Estimates, from a fitted model

The ML-estimated shear modulus of Y2Be2FeGeS8 is generally given as 33 GPa.